Estimated by a model fitted to DFT

When HfB12(100) (Fm-3m) on top of ZrSi(010) (Cmcm) is calculated with surrogate r2SCAN+rVV10, the work of separation is 3.54 J m⁻².
When C2/m Ni3Sn4(001) on Fm-3m Rh2P(100) is calculated with surrogate r2SCAN+rVV10, the work of separation is 3.69 J m⁻².